# Values estimated by a neural network for materials that may not exist (not simulated directly)

When the neutral Si vacancy (V_Si) in platinum copper silicide (Pt4Cu3Si) (space group I4/mmm) (Si-rich growth conditions) is calculated with ML-r²SCAN, the defect formation energy is 2.17 eV. When the neutral Zn vacancy (V_Zn) in intermetallic TiIr3Zn2 (space group Cmmm) (Zn-rich growth conditions) is calculated with ML-r²SCAN, the defect formation energy is 2.30 eV.